# Predictions of a model fitted to DFT (not first-principles results)

At the ML-r²SCAN level, Al15Mg2Sr2 (R-3m) shows an estimated band gap Eg of 0.00 eV. At the ML-r²SCAN+rVV10 with HSE06 band edges level, a native copper interstitial (Cu_i) in Cu3Er2KSe5 (P1) (in the growth that favours it most) (remark: further charges may be stable) shows an E_form (EF at midgap) of 1.11 eV.